Crystal	Functional	Remark	Electron barrier height [eV]
Y0.6Ba0.4O0.79N0.34/4H-SiC interface	ML-r²SCAN with hybrid band edges	a learned potential made the glass; this method failed a lab check	-0.53
Sm2O3/InP interface	ML-r²SCAN with hybrid band edges	a learned potential made the glass; this method failed a lab check; 4f levels left out	2.11